Values estimated by a neural network for materials that may not exist (not simulated directly)

ML-r2SCAN with HSE06 band edges run on RaNd2CuO5 [I4/mcm], Nd vacancy (remark: further charges may be stable; 4f levels left out) finished: transition level ε(+1/0) measured from the VBM = 0.52 eV
ML-r2SCAN with HSE06 band edges run on Cs3RbPo2 [P-4m2], interstitial H (remark: further charges may be stable) finished: transition level ε(+1/0) measured from the VBM = 1.19 eV
ML-r2SCAN+rVV10 with HSE06 band edges run on monoclinic InSc2Sb3 [Cc], antimony vacancy defect (remark: further charges may be stable) finished: transition level ε(+1/0) measured from the VBM = 0.36 eV
ML-r2SCAN with HSE06 band edges run on AlBO3 [I-4m2], interstitial Al (remark: further charges may be stable) finished: transition level ε(+1/0) measured from the VBM = 6.71 eV
ML-HSE run on monoclinic AgMg(SO4)2 [P21/c], chlorine substituting for oxygen (remark: further charges may be stable) finished: transition level ε(+1/0) measured from the VBM = 1.37 eV
ML-HSE run on triclinic Ag2CdGeTe3Se [P1], cadmium vacancy defect (remark: further charges may be stable) finished: transition level ε(+1/0) measured from the VBM = 0.01 eV
ML-r2SCAN+rVV10 with HSE06 band edges run on trigonal MoB2S4 [P-3m1], cobalt substituting for molybdenum (remark: further charges may be stable) finished: transition level ε(+1/0) measured from the VBM = 0.26 eV
ML-r2SCAN with HSE06 band edges run on hexagonal BP [P63mc], carbon substituting for boron (remark: further charges may be stable) finished: transition level ε(+1/0) measured from the VBM = 1.50 eV
ML-DD-RSH-CAM run on trigonal BiSnSbO6 [P-31c], ruthenium substituting for tin (remark: further charges may be stable) finished: transition level ε(+1/0) measured from the VBM = 0.85 eV
ML-DD-RSH-CAM run on orthorhombic BaSi6P8 [Imm2], phosphorus vacancy defect (remark: further charges may be stable) finished: transition level ε(+1/0) measured from the VBM = 1.03 eV
ML-HSE run on monoclinic Sr2Zn2As3 [C2/m], sulfur substituting for arsenic (remark: further charges may be stable) finished: transition level ε(+1/0) measured from the VBM = 0.62 eV
ML-r2SCAN+rVV10 with HSE06 band edges run on orthorhombic Rb2Pd3Se4 [Fddd], fluorine substituting for selenium (remark: further charges may be stable) finished: transition level ε(+1/0) measured from the VBM = 0.72 eV
ML-HSE run on cubic ZnTe, nitrogen substituting for tellurium (remark: further charges may be stable) finished: transition level ε(+1/0) measured from the VBM = 0.01 eV
ML-r2SCAN with HSE06 band edges run on Bi3O2S2I [I4mm], O vacancy (remark: further charges may be stable) finished: transition level ε(+1/0) measured from the VBM = 1.38 eV
ML-HSE run on orthorhombic CaHfSe3 [Pnma], nickel substituting for hafnium (remark: further charges may be stable) finished: transition level ε(+1/0) measured from the VBM = 0.01 eV
ML-DD-RSH-CAM run on rhombohedral CaSc2TiO6 [R3], lithium substituting for calcium (remark: further charges may be stable) finished: transition level ε(+1/0) measured from the VBM = 1.71 eV